Neural-network predictions for materials that may not exist:

[ML-r2SCAN meta-GGA] Ti3Sn2O9 (space group P21): bulk modulus B_0 = 162 GPa
[ML-r2SCAN+rVV10] C18H14O2S2 (space group P-1, No. 2): hole effective mass = 5.3 m_e
[ML-HSE06+SOC] In0.3125Al0.5Ga0.1875As/Sn on Ge(001) (remark: this method failed a lab check): valence band offset ΔE_v (positive if lower in Sn) = -0.83 eV
[ML-r2SCAN+rVV10] amorphous Al58Zr27La9Nb6 oxide (remark: a learned potential made the glass): formation energy relative to the pure elements = -3.38 eV atom⁻¹